Surrogate-model predictions

ML-r2SCAN+rVV10 gives Ir(111) on GaPO4(01−12) (berlinite structure) (remark: this method failed a lab check: a work of adhesion's change between two substrates) a W_sep of 1 J m-2.
ML-r2SCAN+rVV10 gives P6/mmm LaGa2(10-11) on P63/mmc MnSb(10-10) a W_sep of 1.6 J m-2.